Task: estimate the ML-r²SCAN+rVV10 with HSE06 band edges result for 1L-GaSe on a PtTe electrode (remark: this method failed a lab check).
Answer: Schottky barrier to the conduction band 1.36 eV

Q: What does ML-r²SCAN+rVV10 with HSE06 band edges give for 1L-BiOBr on a TiC (100) electrode (remark: this method failed a lab check)?
A: The Schottky barrier to the conduction band is -0.20 eV.

Task: estimate the ML-r²SCAN+rVV10 with HSE06 band edges result for monolayer BiOI on Au(111) (remark: this method failed a lab check).
Answer: Schottky barrier to the conduction band -0.23 eV

Q: What does ML-r²SCAN+rVV10 with HSE06 band edges give for 1L-Bi₂Se₃ on a Sn (101) electrode (remark: this method failed a lab check)?
A: The Schottky barrier to the conduction band is -0.78 eV.

Q: What does ML-r²SCAN+rVV10 with HSE06 band edges give for 1L-BiOBr on a Cd (0001) electrode (remark: this method failed a lab check)?
A: The Schottky barrier to the conduction band is -0.45 eV.

Task: estimate the ML-r²SCAN+rVV10 with HSE06 band edges result for monolayer GaS on Cu3Au(111) (remark: this method failed a lab check).
Answer: Schottky barrier to the conduction band 0.63 eV

Q: What does ML-r²SCAN+rVV10 with HSE06 band edges give for 1L-SnSe on a Mg (101̄0) electrode (remark: this method failed a lab check)?
A: The Schottky barrier to the conduction band is 0.37 eV.

Task: estimate the ML-r²SCAN+rVV10 with HSE06 band edges result for 1L-α-In₂Se₃ (tetrahedral In down) on a Nb (110) electrode (remark: this method failed a lab check).
Answer: Schottky barrier to the conduction band 0.49 eV